ML estimates for possibly hypothetical materials (not calculations):

compound & space group & functional & spectral reflectance R(λ) at 550 nm [%] \\
\hline
Rh$_2$Zn$_2$Si & P4/mbm & ML-r2SCAN meta-GGA & 45.7 \\
BiNiMg9 & P63/mmc & ML-r2SCAN meta-GGA & 73.3 \\
Ir$_3$RhAl$_4$ & Pmmm & ML-r2SCAN meta-GGA & 43.1 \\
MgGa$_2$Y$_3$ & C2/m & ML-r2SCAN meta-GGA & 54.0 \\
Y$_2$Cu$_2$Au & P4/mbm & ML-r2SCAN meta-GGA & 51.0 \\
ZrTi$_3$V$_8$ & Cm & ML-r2SCAN meta-GGA & 60.8 \\
BaCaPt2Zn & Imm2 & ML-r2SCAN meta-GGA & 41.2 \\
Sr6Hf4SbTe2P4 & I-4 & ML-r2SCAN meta-GGA & 29.4 \\
Ba$_2$AuSi$_3$ & Fmmm & ML-r2SCAN meta-GGA & 40.8 \\
Ta$_2$Al$_3$Si$_4$ & P2$_1$/c & ML-r2SCAN meta-GGA & 51.7 \\
SrTbNdGa & I4/m & ML-r2SCAN meta-GGA & 55.3 \\
Ba2Pd5Ag5 & Pmmm & ML-r2SCAN meta-GGA & 53.7 \\
Al$_4$Zn$_7$Cu$_9$ & Cmcm & ML-r2SCAN meta-GGA & 65.5 \\
Sr$_5$Si$_6$ & Cmmm & ML-r2SCAN meta-GGA & 32.0 \\
Ho$_3$Os & Pnma & ML-r2SCAN meta-GGA & 51.6 \\
CaMgZnIn & F-43m & ML-r2SCAN meta-GGA & 69.2 \\
Si$_2$RhCu$_5$ & Pbam & ML-r2SCAN meta-GGA & 56.1 \\
Ba$_2$Pd$_4$SGe$_3$ & P-4m2 & ML-r2SCAN meta-GGA & 51.9 \\
Y3Ir2Al7 & Pm & ML-r2SCAN meta-GGA & 52.4 \\
Ac$_2$Ni$_3$Sb$_4$ & P2$_1$/c & ML-r2SCAN meta-GGA & 44.4 \\
TaNiPt$_4$ & Cmcm & ML-r2SCAN meta-GGA & 58.3 \\
Ca$_2$IrCuGe$_4$ & Amm2 & ML-r2SCAN meta-GGA & 42.3 \\
MgTiIn$_4$Ga$_4$Ni$_2$ & P-4m2 & ML-r2SCAN meta-GGA & 63.4 \\
IrGeRhGa & P-6m2 & ML-r2SCAN meta-GGA & 49.5 \\
LaMgW$_2$As$_2$ & P-6m2 & ML-r2SCAN meta-GGA & 46.8 \\
Pd$_2$Ag$_2$Sc & C2/m & ML-r2SCAN meta-GGA & 49.1 \\
Ta$_4$CS$_2$ & C2 & ML-r2SCAN meta-GGA & 50.1 \\
Mn5B2As & I4/mcm & ML-r2SCAN meta-GGA & 51.8 \\
Zr4InBi7 & I-4m2 & ML-r2SCAN meta-GGA & 55.2 \\
Mg$_{17}$Mn$_4$Cu$_9$Pd$_3$Pt & Cmm2 & ML-r2SCAN meta-GGA & 68.6 \\
NiHg$_4$As$_4$P$_6$ & F-43m & ML-r2SCAN+rVV10 & 41.8 \\
Nb2AuIn & P4/mmm & ML-r2SCAN meta-GGA & 50.1 \\